Ag2HgGeS4 [No. 31], temperature: 300 K / ML-DFT-r2SCAN / lattice contribution to thermal conductivity in the isotopically pure limit 0.4 W m-1 K-1
BaTeSe3 [P21/m], (100) surface / ML-r²SCAN+rVV10 / specific surface energy 0.3 J m-2
MgAl2GeO6 [No. 148] / ML-DFT-r2SCAN (remark: without LO-TO splitting) / highest phonon wavenumber at q = 0 (without LO–TO splitting) 761 cm-1
amorphous P73Al21Si6 oxide / ML-r²SCAN with HSE06's shift (remark: a learned potential made the glass; this method failed a lab check) / estimated Tauc band gap 7.6 eV
NaNdScBO5 [P21/c] / ML-DFT-r2SCAN / static k value 15
Al3Sc (111) on a Nb2O5 (111) substrate / ML-r²SCAN+rVV10 with HSE06 band edges / φBn 0.3 eV
Co (0001) contact to 1L-ZrSe2 / ML-r²SCAN+rVV10 / work of adhesion W_adh for rigid separation 1.2 J m-2
Sc2IrO6 [No. 136] / ML-PBEsol+U / static k value 30